Output of a DFT surrogate for possibly hypothetical materials:

At the ML-r2SCAN level, monoclinic B15PSe16 (space group Cm, #8) shows an optical dielectric constant calculated with r2SCAN of 7.04.

According to ML-r2SCAN, Zr3B3N (space group Cmcm) has a bulk modulus B of 222 GPa.

At the ML-r2SCAN level, amorphous Ge60Sn40 oxide (remark: a learned potential made the glass) shows a static relative permittivity ε_r of 9.7.

At the ML-r²SCAN with hybrid band edges level, HfxZr1−xO2 (x = 0.6) on an InGaSb2 substrate (remark: a learned potential made the glass; this method failed a lab check) shows a conduction band discontinuity (barrier for electrons) of 2.70 eV.

According to ML-r²SCAN+rVV10, amorphous La53Ni47 oxide (remark: a learned potential made the glass) has an energy of formation of -2.82 eV per atom.

At the ML-HSE06 + spin-orbit coupling level, the InxAl1−xP (x = 0.5625)/In0.5625Al0.25Ga0.1875As0.8125P0.1875 interface on a (001) In0.25Ga0.75As substrate (remark: this method failed a lab check) shows a conduction band offset of In0.5625Al0.25Ga0.1875As0.8125P0.1875 with respect to In0.5625Al0.4375P of -0.35 eV.

At the ML-r2SCAN level, Ge3N4 (space group R3c) shows a modulus of elasticity in shear of 94 GPa.

At the ML-r²SCAN with HSE06 band edges level, the diamond (001)/YCu2 interface (remark: this method failed a lab check) shows a φ_Bn of 4.33 eV.

At the ML-HSE06 level, triclinic Th2Si2As24Ir8Os (space group P1, #1) shows a high-frequency relative permittivity of 17.6.

At the ML-r2SCAN level, trigonal AgAl2 (space group P3m1, #156) shows an electron-phonon resistivity at 300 K of 6.0 μΩ cm.

According to an ML model of a dielectric-dependent hybrid + spin-orbit coupling, Ba0.5Sr0.5TiO3/KTaO3 on PbZr0.5Hf0.5O3(001) (remark: this method failed a lab check) has a valence band offset of Ba0.5Sr0.5TiO3 with respect to KTaO3 of 0.35 eV.

At the ML-r²SCAN with HSE06 band edges level, the point defect Dy_Ca in triclinic Ca2ZrTiSi2O10 (space group P-1, #2) (in the growth that favours it most) (remark: further charges may be stable) shows a formation energy ΔE_f with the Fermi level at the center of the bandgap of -1.11 eV.